Estimated by a model fitted to DFT

We ran surrogate r²SCAN+rVV10 on hexagonal Tm(10$\bar{1}$1)/hexagonal LiPd(10$\bar{1}$1) and found that its work of separation per unit area is 2.52 J/m². We ran surrogate r²SCAN+rVV10 on tetragonal ThOSe(001)/cubic BaO(100) and found that its work of separation per unit area is 0.45 J/m².